formula, method, unrelaxed work of adhesion [J/m^2]
GeS monolayer/Au(111) interface, ML-r2SCAN+rVV10, 0.8
GaTe monolayer/NiAl(110) interface, ML-r2SCAN+rVV10, 0.5
PtTe2 monolayer/Os(0001) interface, ML-r2SCAN+rVV10, 1.8
monolayer GaS on Nb(100), ML-r2SCAN+rVV10, 5.9
WS2 monolayer/Mo(100) interface, ML-r2SCAN+rVV10, 1.9
Bi2Te3 monolayer/1T-TaSe2 interface, ML-r2SCAN+rVV10, 0.3
antimonene monolayer/AuAl2(111) interface, ML-r2SCAN+rVV10, 0.9
monolayer InSe on Mo(110), ML-r2SCAN+rVV10, 4.1
α-In2Se3 monolayer (tetrahedral In down)/As(01-12) interface, ML-r2SCAN+rVV10, 0.3
α-In2Se3 monolayer (octahedral In down)/Au(110) interface, ML-r2SCAN+rVV10, 0.9
WSSe monolayer (S side down)/Pd(111) interface, ML-r2SCAN+rVV10, 1.3
monolayer ZrSe2 on TiN(100), ML-r2SCAN+rVV10, 1.0
ZrSe2 monolayer/HfN(100) interface, ML-r2SCAN+rVV10, 1.8
h-BN monolayer/Td-WTe2 interface, ML-r2SCAN+rVV10, 0.2
GaSe monolayer/ZrSiTe interface, ML-r2SCAN+rVV10, 0.2
SnSe2 monolayer/RuO2(110) interface, ML-r2SCAN+rVV10, 0.4
GaS monolayer/Zn(0001) interface, ML-r2SCAN+rVV10, 0.3
monolayer h-BN on Ti(10-11), ML-r2SCAN+rVV10, 1.9
BiOI monolayer/Sb(01-12) interface, ML-r2SCAN+rVV10, 0.3
monolayer PbI2 on Ca2N, ML-r2SCAN+rVV10, 2.6
BiOBr monolayer/RhTe2 interface, ML-r2SCAN+rVV10, 0.2
Sb2Te3 monolayer/PtTe interface, ML-r2SCAN+rVV10, 0.3
BiOCl monolayer/graphite interface, ML-r2SCAN+rVV10, 0.2
SnSe monolayer/Tl(0001) interface, ML-r2SCAN+rVV10, 0.5
BiOI monolayer/Pt(111) interface, ML-r2SCAN+rVV10, 0.6
GaTe monolayer/In(101) interface, ML-r2SCAN+rVV10, 0.3
ZrNCl monolayer/IrTe2 interface, ML-r2SCAN+rVV10, 0.2
monolayer BiOBr on IrTe2, ML-r2SCAN+rVV10, 0.2
phosphorene monolayer/RuO2(110) interface, ML-r2SCAN+rVV10, 2.1
WSSe monolayer (S side down)/IrTe2 interface, ML-r2SCAN+rVV10, 0.3
monolayer WSSe (S side down) on RhTe2, ML-r2SCAN+rVV10, 0.3